{"formula": "amorphous Ca64B36 oxynitride with 27% N", "xc": "ML-r²SCAN+rVV10", "remark": "a learned potential made the glass", "gravimetric density [g/cm^3]": 2.77}
{"formula": "amorphous Hf31.7Ti1.7O66.7", "xc": "ML-r²SCAN+rVV10", "remark": "a learned potential made the glass", "gravimetric density [g/cm^3]": 9.28}
{"formula": "amorphous Hf27.2Al9.1O54.8N8.9", "xc": "ML-r²SCAN+rVV10", "remark": "a learned potential made the glass", "gravimetric density [g/cm^3]": 8.47}
{"formula": "amorphous Sn22.3Te7.1W2.9O67.6", "xc": "ML-r²SCAN+rVV10", "remark": "a learned potential made the glass", "gravimetric density [g/cm^3]": 6.26}
{"formula": "amorphous Sr38Ni33Si29 oxide", "xc": "ML-r²SCAN+rVV10", "remark": "a learned potential made the glass", "gravimetric density [g/cm^3]": 4.09}
{"formula": "amorphous gallium-germanium-silicon-sulfur (20 at.% Ga, 13 at.% Ge, 17 at.% Si and 50 at.% S)", "xc": "ML-r²SCAN+rVV10", "remark": "a learned potential made the glass", "gravimetric density [g/cm^3]": 3.05}
{"formula": "amorphous Fe6Co3B", "xc": "ML-r²SCAN", "remark": "a learned potential made the glass", "gravimetric density [g/cm^3]": 7.84}
{"formula": "amorphous germanium-arsenic-selenium (33 at.% Ge, 36 at.% As and 31 at.% Se)", "xc": "ML-r²SCAN+rVV10", "remark": "a learned potential made the glass", "gravimetric density [g/cm^3]": 4.75}
{"formula": "amorphous Al35.9Li6.8O57.3", "xc": "ML-r²SCAN+rVV10", "remark": "a learned potential made the glass", "gravimetric density [g/cm^3]": 2.93}
{"formula": "amorphous Al20.6Ti9.2Sc8.4O61.8", "xc": "ML-r²SCAN+rVV10", "remark": "a learned potential made the glass", "gravimetric density [g/cm^3]": 3.51}
{"formula": "amorphous C65N35", "xc": "ML-r²SCAN", "remark": "a learned potential made the glass", "gravimetric density [g/cm^3]": 3.58}
{"formula": "amorphous cobalt-chromium-hafnium (65 at.% Co, 28 at.% Cr and 7 at.% Hf)", "xc": "ML-r²SCAN", "remark": "a learned potential made the glass", "gravimetric density [g/cm^3]": 8.88}
{"formula": "amorphous Hf18.8Sc17.4O63.8", "xc": "ML-r²SCAN+rVV10", "remark": "a learned potential made the glass", "gravimetric density [g/cm^3]": 7.07}
{"formula": "amorphous Y61Zr21Si18 oxide", "xc": "ML-r²SCAN+rVV10", "remark": "a learned potential made the glass", "gravimetric density [g/cm^3]": 4.83}
{"formula": "amorphous iron-cobalt-niobium-boron (48 at.% Fe, 16 at.% Co, 14 at.% Nb and 22 at.% B)", "xc": "ML-r²SCAN", "remark": "a learned potential made the glass", "gravimetric density [g/cm^3]": 7.72}
{"formula": "amorphous B40.6Hf2.1O41.2N16", "xc": "ML-r²SCAN+rVV10", "remark": "a learned potential made the glass", "gravimetric density [g/cm^3]": 2.40}
{"formula": "amorphous Ge56In44 oxynitride with 32% N", "xc": "ML-r²SCAN+rVV10", "remark": "a learned potential made the glass", "gravimetric density [g/cm^3]": 5.74}
{"formula": "amorphous Ga98Mg2 oxide", "xc": "ML-r²SCAN+rVV10", "remark": "a learned potential made the glass", "gravimetric density [g/cm^3]": 5.21}
{"formula": "amorphous Y18.6Si14.1Al4.5O62.8", "xc": "ML-r²SCAN+rVV10", "remark": "a learned potential made the glass", "gravimetric density [g/cm^3]": 4.01}
{"formula": "amorphous Si28.5Lu3.4Ge2O66.1", "xc": "ML-r²SCAN+rVV10", "remark": "a learned potential made the glass", "gravimetric density [g/cm^3]": 2.88}
{"formula": "amorphous iron-boron-carbon (63 at.% Fe, 29 at.% B and 8 at.% C)", "xc": "ML-r²SCAN", "remark": "a learned potential made the glass", "gravimetric density [g/cm^3]": 7.00}
{"formula": "amorphous Bi52Sn29La19 oxide", "xc": "ML-r²SCAN+rVV10", "remark": "a learned potential made the glass", "gravimetric density [g/cm^3]": 7.39}
{"formula": "amorphous B72Si13P9Mg6 oxide", "xc": "ML-r²SCAN+rVV10", "remark": "a learned potential made the glass", "gravimetric density [g/cm^3]": 2.06}
{"formula": "amorphous B27.5Si7.4K6.1O59", "xc": "ML-r²SCAN+rVV10", "remark": "a learned potential made the glass", "gravimetric density [g/cm^3]": 2.07}